junction between GaP₀.₂₅As₀.₇₅ and aluminum arsenide, coherently strained to (001)-oriented GaP by ML-HSE06 + spin-orbit coupling (remark: this method failed a lab check) → valence band step from the second layer to the first layer 0.47 eV
Pd₄Al₃Ta₇Mg₂ (C2) by ML-DFT (r2SCAN) → estimated energy gap 0.00 eV
Pt₃H₂ (0001) surface (R3̄c) by ML-DFT (r2SCAN) → work function Φ 5.66 eV
CaAs4 (P41212), S on As's site, in the growth that favours it most by ML-r2SCAN with HSE06 band edges (remark: further charges may be stable) → formation energy with the Fermi level at midgap 1.75 eV
melt-quenched amorphous SiLaAlOxNy (Si:La:Al = 63:28:9, O:N = 66:34) by ML-r2SCAN+rVV10 (remark: a learned potential made the glass) → mass per unit volume 4.02 g/cm3
Mg₂SrO₃ (Cmc2₁) by ML-hybrid DFT (HSE06) → estimated energy gap 4.86 eV
V6MgSn (Pm-3), (111) surface by ML-DFT (r2SCAN) → work function Φ 3.83 eV
CuSi₂₃O₄₈ (P1), Cu vacancy (V_Cu) diffusion, ion charge: 1, path: the easiest by ML-r2SCAN on a learned potential's paths → migration energy barrier 2.08 eV
zinc (0001)–corundum-type gallium oxide (0001) interface by ML-r2SCAN+rVV10 with HSE06 band edges → n-type barrier height 1.34 eV
Sr2AgAl4Ge3 (P-4m2) by ML-DFT (r2SCAN) → electrical resistivity at 300 K 30.5 micro-ohm cm
Ir₃Ru–a-Al₂O₃ interface, with 7 interfacial O atoms per nm² by ML-DFT (r2SCAN) (remark: a learned potential made the glass; this method failed a lab check) → effective metal work function 6.31 eV
melt-quenched amorphous Te₀.₆Ge₀.₃Sb₀.₁ by ML-r2SCAN+rVV10 (remark: a learned potential made the glass) → Young's modulus 23.5 GPa
melt-quenched amorphous SiAlSrOxNy (Si:Al:Sr = 58:32:10, O:N = 88:12) by ML-DFT (r2SCAN) (remark: a learned potential made the glass) → estimated gap with tail states 3.83 eV
K₂SeO₃ (P3̄m1) by ML-hybrid DFT (HSE06) → clamped-ion dielectric permittivity ε(∞) 2.48
Al₂Mn₉Ge₅C (Pbcm), Al vacancy (V_Al) diffusion, path: the easiest by ML-r2SCAN on a learned potential's paths → migration energy barrier 1.01 eV
BaMg2(PO4)2 (P-1) by ML-r2SCAN+rVV10, quasi-harmonic to first order → average linear CTE at 300 K (r2SCAN) 9.0 ppm/K
ZnAg₂SiS₄ (I4̄2m) by ML-DFT (r2SCAN) → G 20.8 GPa
melt-quenched amorphous Si₀.₅₂Sn₀.₃₆Li₀.₁₂O₁.₈₂ by ML-r2SCAN+rVV10 (remark: a learned potential made the glass) → per-atom formation energy -2.41 eV/atom
melt-quenched amorphous SiAlOxNy (Si:Al = 64:36, O:N = 81:19) by an ML model of a learned potential → density (d) 2.59 g/cm3
junction between β-AlGaO₃ and β-In₀.₅Al₁.₅O₃, coherently strained to (010)-oriented β-Ga₂O₃ by an ML model of a dielectric-dependent hybrid + spin-orbit coupling (remark: this method failed a lab check) → conduction band step from the first layer to the second layer -0.29 eV
junction between Ge₀.₆₈₇₅Si₀.₃₁₂₅ and Sn₀.₀₃₁₂₅Si₀.₉₆₈₇₅, coherently strained to (001)-oriented Si₀.₅Ge₀.₅ by ML-HSE06 + spin-orbit coupling (remark: this method failed a lab check) → conduction band step from the first layer to the second layer -0.50 eV
Pd₂₃CrSb₁₂Se₁₂ (R3) by ML-DFT (r2SCAN) → B0 103 GPa
MoFeO₃ (21̄1̄6) surface (R3̄), from the bulk band edges by ML-hybrid DFT (HSE06) → ionisation energy 5.26 eV
InCs₃As₂ (C2/m) by ML-r2SCAN+rVV10 → estimated energy gap 0.90 eV
Al₃Co₉Ti₄ (I4/mmm) by ML-DFT (r2SCAN) → formation energy per atom -0.49 eV/atom
Ce₂InLuN₂ (101̄0) surface (P6₃/mmc) by ML-DFT (r2SCAN) → E_surf 1.01 J/m^2
PdTe₂ (201) surface (Pa3̄) by ML-DFT (r2SCAN) → E_surf 0.36 J/m^2
Nb₈CaBa₃C₁₂ (111) surface (P2/m) by ML-DFT (r2SCAN) → work function Φ 2.87 eV
Co₄In₂Al₁₁ScMg (P6̄2m) by ML-DFT (r2SCAN) → unscreened plasma frequency 3.62 eV
SiAgSn (001) surface (P4₁) by ML-DFT (r2SCAN) → E_surf 0.59 J/m^2
TiAl(101) on ZnGa2O4(001) (spinel structure) by ML-r2SCAN+rVV10 with HSE06 band edges → n-type barrier height 0.27 eV
Ca2CuZn2P3 (P63/mmc), Al on Zn's site, in the growth that favours it most by ML-r2SCAN with HSE06 band edges (remark: further charges may be stable) → formation energy with the Fermi level at midgap 0.59 eV